# Machine-learning estimates (not simulated directly)

OsO(SbO4) (space group C2/c)
functional: ML-r2SCAN meta-GGA
m_e*: 0.96 mₑ

Ca2BeP2 (space group Cmc21)
functional: ML-r2SCAN meta-GGA
m_e*: 0.43 mₑ

KRbP3 (space group Fmmm)
functional: ML-r2SCAN+rVV10
m_e*: 0.63 mₑ

LiInSeS (space group P321)
functional: ML-r2SCAN+rVV10
m_e*: 0.28 mₑ

Ba3SrNi2Te2O12 (space group Pm-3m)
functional: ML-r2SCAN+U
m_e*: 0.35 mₑ

CsBrF4 (space group I4/mcm)
functional: ML-r2SCAN meta-GGA
m_e*: 1.78 mₑ

Cs2NiF8 (space group C2/m)
functional: ML-r2SCAN meta-GGA
m_e*: 15.1 mₑ

CaHfCoO4 (space group I4mm)
functional: ML-r2SCAN+U
m_e*: 1.97 mₑ